Machine-learning estimates for materials that may not exist

We ran ML-DFT-HSE06 on Ca3Ga2As4 [Pnnm] and found that its Δn is 0.190.
We ran ML-r²SCAN+rVV10 on BaSr3Bi8O16 [P-1] and found that its energy offset of the second conduction band from the first is 0.13 eV.
When Ba7Ti2V4O21 [R-3m] is calculated with ML-DFT-r2SCAN, the integrated intensity of the strongest infrared absorption band is 8685 km/mol.
When Rb2PBr7 [Fm-3m] is calculated with ML-r²SCAN + SOC, the linear spin-splitting coefficient of the conduction band is 0.0000 eV Å.
When Cs2NaTlCl4 [P2/m] is calculated with ML-r²SCAN+rVV10 shifted to the HSE06 gap, the long-wavelength refractive index is 1.73.
When Bi(MoO3)Cl [P212121] is calculated with ML-DFT-r2SCAN, the integrated intensity of the strongest infrared absorption band is 1254 km/mol.
When Sr2Pd4Al5 [Pnma] is calculated with ML-DFT-r2SCAN, the elastic stiffness C12 is 59 GPa.
We ran ML-r²SCAN+rVV10 shifted to the HSE06 gap on C8H8N2O [P-1] and found that its optical absorption edge at 10 μm⁻¹ (direct transitions only) is 3.86 eV.
When In0.5Ga0.5As/In0.1875Al0.8125Sb on In0.4375Al0.5625As(110) is calculated with ML-HSE06 + SOC, the estimated energy gap of In0.1875Al0.8125Sb is 0.74 eV.
We ran ML-DFT-r2SCAN on Ba3SrGe8O20 [C2/m] (300 K) and found that its lattice thermal conductivity κL is 1.86 W/mK.
When Rb2TiGaF9 [Cmm2] is calculated with ML-r²SCAN shifted to the HSE06 gap, the optical absorption edge at 10 μm⁻¹ (direct transitions only) is 7.02 eV.
We ran ML-r²SCAN+rVV10 shifted to the HSE06 gap on C12H12ClN [P21] and found that its long-wavelength refractive index is 1.79.
We ran ML-r²SCAN+rVV10 on Sc2CI2 [P-3c1] and found that its calculated density is 4.99 g/cm³.
We ran ML-r²SCAN+rVV10 and r²SCAN on GdSeBr [Pmmn] and found that its sum of IR intensities is 605 km/mol.
When HfRh5Al4 [P4/mmm] is calculated with ML-DFT-r2SCAN, the R(650 nm) is 53.2 %.
When PtZrO4 [I41md] is calculated with ML-DFT-r2SCAN, the electronic polarisability is 11.3 Å³ per formula unit.